# Estimates from a network trained on simulations for possibly hypothetical materials

At the ML-r²SCAN with HSE06 band edges level, carbon substituting for nitrogen in BaGeN2 in Cmce (in the growth that favours it most) (remark: further charges may be stable) shows a defect formation energy E^f for a mid-gap Fermi level of 2.25 eV. At the ML-r²SCAN with HSE06 band edges level, Si vacancy in SrSiN2 in Pbca (in the growth that favours it most) (remark: further charges may be stable) shows a defect formation energy E^f for a mid-gap Fermi level of 5.47 eV.